Surrogate-model predictions

* F-43m LiZnP(110) on Cmcm Sr2Ta2O7(010): ML-predicted r2SCAN+rVV10 work of separation 1 J/m²